crystal; space group; functional; result
Mo4V2Si5; Ibam, #72; ML-r²SCAN; electron-phonon resistivity at 300 K 92 μΩ·cm
CsYMgGaSe3S2; C2/m, #12; ML-HSE06; predicted band gap 1.78 eV